Estimated by a model fitted to DFT

{"compound": "Fm-3m Au(110) on Pm-3m ScPt(111)", "method": "surrogate r²SCAN+rVV10", "work per unit area to separate the interface into two free surfaces [J/m2]": 3.44}
{"compound": "orthorhombic YScO3(110) on a cubic K2SiF6(111) substrate", "method": "surrogate r²SCAN+rVV10", "work per unit area to separate the interface into two free surfaces [J/m2]": 0.72}
{"compound": "P42/mnm RuO2(101) on P6/mmm MgB2(10-10)", "method": "surrogate r²SCAN+rVV10", "work per unit area to separate the interface into two free surfaces [J/m2]": 3.5}
{"compound": "hexagonal NbN(10-12) on a tetragonal MnAl(001) substrate", "method": "surrogate r²SCAN+rVV10", "work per unit area to separate the interface into two free surfaces [J/m2]": 4.01}
{"compound": "hexagonal CaIn2P2(0001) on a hexagonal GaN(10-10) substrate", "method": "surrogate r²SCAN+rVV10", "work per unit area to separate the interface into two free surfaces [J/m2]": 1.54}
{"compound": "cubic GaP(100) on a trigonal PbSb2O6(10-12) substrate", "method": "surrogate r²SCAN+rVV10", "work per unit area to separate the interface into two free surfaces [J/m2]": 1.96}
{"compound": "Nb(110) in contact with C-ended WC(0001) (tungsten carbide structure)", "method": "surrogate r²SCAN+rVV10", "remark": "this method has passed no lab check, and failed one on pairs that react", "reversible work per unit area to separate the interface into two free surfaces [J/m2]": 7.92}
{"compound": "orthorhombic InGaN2(110) [wurtzite (10-10)] on a tetragonal AgInS2(110) substrate", "method": "surrogate r²SCAN+rVV10", "work per unit area to separate the interface into two free surfaces [J/m2]": 1.14}